Estimates for ideal, clean interfaces

estimated r²SCAN+rVV10 predicts that Ni(001) on VB(101) (remark: this method has passed no lab check, and failed one on pairs that react) has a work of interfacial separation per unit area of 4.7 J/m².

estimated r²SCAN+rVV10 predicts that the Fm-3m PrH2(110)/P-6m2 WC(10-11) interface has an interface separation energy of 2.7 J/m².